According to ML-r²SCAN, La3Pt3Si7 (Amm2, No. 38) has an imaginary part of the dielectric constant due to interband transitions at 1.5 eV of 24.0.